Provenance: each value below was estimated by a machine-learned model emulating the named method, and none was calculated or measured. Some random noise has been added.

Note on the Se2SV complex in silicon: total complex binding energy (summed formation energies of the neutral constituents minus that of the neutral cluster) with surrogate HSE06 is 8.2 eV.
Note on interstitial Zn immediately neighbouring P on the O sublattice in SnO (remark: all defects neutral): pairwise binding energy with surrogate HSE06 is about 1.1 eV.
Q: What is the surrogate r2SCAN segregation energy per dopant atom for N at a site normally held by Si at the plane of contact between La5Si3 and SiGe(001) (remark: an idealized interface)? A: -3.9 eV.
The table lists the surrogate HSE06 neutral-state binding energy for a single S atom replacing F and La on the Ca sublattice in adjacent positions in the fluorite CaF2 lattice as about 5.11 eV.
When the Zr_i defect at the interface between ErSi and Si(110) (remark: an idealized interface) is treated with surrogate r2SCAN, the interfacial segregation energy (energy at the preferred interface site, taking the semiconductor interior as zero) is -1.26 eV.
The surrogate HSE06 number for the pair binding energy (energy of the isolated neutral defects minus that of the neutral pair) of a single Pd atom replacing Si immediately neighbouring the Mo-on-Si substitution in Si (Fd-3m) is 1.0 eV.
This section concerns Ta(110) in contact with Pd2Si(10-11) (Fe2P structure) across an interface containing Cl at an areal density of 11.7 nm^-2 (remark: this method has passed no lab check, and failed one on pairs that react), whose relaxed interfacial work of separation in surrogate r2SCAN+rVV10 is 0.69 J/m2.
Going by surrogate r2SCAN, the bulk-to-interface transfer energy (dopant energy at the best interface site minus that in the semiconductor) for an interstitial Cr atom at the plane of contact between CoSi2 and Si(110) (remark: an idealized interface) should be -3.1 eV.
If you need the neutral binding energy (referenced to the two isolated neutral defects, positive if pairing is favoured) for the nearest-neighbour configuration of a single Ti atom replacing Si and substitutional Na in silicon, surrogate HSE06 gives 1.89 eV.
With surrogate r2SCAN, the minimum segregation energy (interface minus semiconductor interior, at the most favourable site) for the Ru_i defect at the Si(110) face beneath a layer of ScIr (remark: an idealized interface) is -1.8 eV.
With exchange and correlation described by surrogate HSE06, the interstitial binding energy (relative to the existing neutral cluster and a distant neutral interstitial, positive if bound) for the complex formed when one W atom in an interstitial position joins a cluster of three Te substituted next to a vacancy in germanium is 1.50 eV.
The value we adopt for the surrogate r2SCAN interfacial dopant segregation energy of the F interstitial where Nb3Ir (relaxed from COD 4124664) meets Si(111) (remark: an idealized interface) is about -2.23 eV.
